These calculated values have been blurred a little, so none is exact.

When a pair made of carbon on the oxygen site and tin on the indium site in bixbyite indium oxide (Ia-3) (remark: at or just beyond a band edge in HSE06) is treated with approximate DFT-r2SCAN, the (0/1-) charge transition level above the VBM is about 2.13 eV.
Checked the approximate r2SCAN+rVV10 unrelaxed W_sep for the platinum(111)/single-layer palladium diselenide junction (remark: the sheet didn't stay whole) and got 1.79 J m-2.
Evaluating the Ev(Ag2BaSnS4) - Ev(Cs2TeCl6) for I222 Ag2BaSnS4(001) on Fm-3m Cs2TeCl6(110) with approximate r2SCAN+rVV10 with HSE06 band edges gives about 2.67 eV.
In approximate HSE06 + spin-orbit coupling, the ΔSBH for electrons associated with S substituting for Si in the film (site 1, 2 Ti and 3 Si neighbors) of the amorphous Ti0.50Si0.50/Si contact (wide sample 3) is 0.2 eV.
If approximate DFT-HSE06 is used for a pair made of calcium on the zirconium site and calcium on the zirconium site in monoclinic zirconia (remark: the host may rearrange around Ca_Zr–Ca_Zr(0); the host may rearrange around Ca_Zr(0)), the resulting Eb (energy cost of separating the pair) for neutral pair from neutral constituents is about 0.4 eV.
Estimated max. ETS over solute jumps for vacancy-mediated nickel diffusion on the tantalum sublattice in bcc tantalum (approximate DFT-r2SCAN): 1.73 eV.
Checked the approximate DFT-HSE06 (1-/2-) charge transition level above the VBM for a pair made of germanium on the aluminum site and a missing oxygen atom in α-alumina (remark: Ge_Al–v_O can rearrange into a lower defect) and got 6.5 eV.
Method: approximate DFT-r2SCAN; property: impurity energy at the interface relative to the Si interior; structure: Bi in place of Ge or Si at the interface of Si0.75Ge0.25 on Si(110) (0.6×10¹⁴ per cm²) (remark: the alloy is an ordered stand-in); value: -0.06 eV.
Result for Ccce AuSn4(010) on P41212 TeO2(101) (remark: this method failed a lab check: a barrier's change between two metals on one substrate), approximate r2SCAN+rVV10 with HSE06 band edges level, electron injection barrier: 1.28 eV.
Q: What is the approximate r2SCAN+rVV10 with HSE06 band edges Ev(BiBrTe) - Ev(CaI2) for a vertical calcium iodide/BiBrTe heterostructure of monolayers (remark: this method failed a lab check: barrier for holes)? A: about 1.01 eV.
Turning to an interfacial S_Ge or S_Si defect in the Si0.75Ge0.25/Si(110) heterostructure (incorporated dose: 0.6x10^14 at/cm2) (remark: the alloy is an ordered stand-in), the approximate DFT-r2SCAN segregation energy from bulk Si0.75Ge0.25 amounts to 0.0 eV.
The approximate DFT-HSE06 prediction for the Eb (energy cost of separating the pair) for neutral pair from neutral constituents of a pair made of aluminum on the hafnium site and a copper interstitial in m-hafnium oxide is about 5.7 eV.
Property: separation work; system: I4/mmm ZrAl3(001) on Fm-3m VN(100); approximate r2SCAN+rVV10 value: about 2.35 J m-2.
